K2SnNb3O8F (Cm) by ML-DFT (r2SCAN) → Drude plasma frequency 3.2 eV